Approximate values from a learned model for real and hypothetical materials (not first-principles results)

## C12Na16Br4N2O6Pd (P-1, triclinic)
ML-r2SCAN+rVV10 shifted to the HSE06 gap results
long-wavelength birefringence: 0.162

## Bi3InS6 (Cmc21, orthorhombic)
ML-r2SCAN shifted to the HSE06 gap results
long-wavelength birefringence: 0.067

## Na3AgO2 (Ibam)
ML-r2SCAN shifted to the HSE06 gap results
long-wavelength birefringence: 0.044

## C7H8BiO7 (P3221, trigonal)
ML-r2SCAN+rVV10 shifted to the HSE06 gap results
long-wavelength birefringence: 0.083

## CsNbWO6 (Ima2)
ML-r2SCAN shifted to the HSE06 gap results
long-wavelength birefringence: 0.066

## Cs4SnCl6 (R-3c, rhombohedral)
ML-r2SCAN+rVV10 shifted to the HSE06 gap results
long-wavelength birefringence: 0.0063

## Fr3BiCl6 (C2/c, monoclinic)
ML-r2SCAN shifted to the HSE06 gap with spin–orbit coupling results
long-wavelength birefringence: 0.0122

## Fr2Hg3S4 (Ibam, orthorhombic)
ML-r2SCAN+rVV10 shifted to the HSE06 gap results
long-wavelength birefringence: 0.134

## CuI3 (P-1, triclinic)
ML-r2SCAN+U+rVV10 shifted to the HSE06 gap results
long-wavelength birefringence: 1.76

## LaYAg4F10 (P21/c, monoclinic)
ML-r2SCAN shifted to the HSE06 gap results
long-wavelength birefringence: 0.0128

## CaMg2Al6Te12 (I-42m, tetragonal)
ML-r2SCAN+rVV10 shifted to the HSE06 gap results
long-wavelength birefringence: 0.031

## LiVSeO5 (P21/c, monoclinic)
ML-r2SCAN shifted to the HSE06 gap results
long-wavelength birefringence: 0.115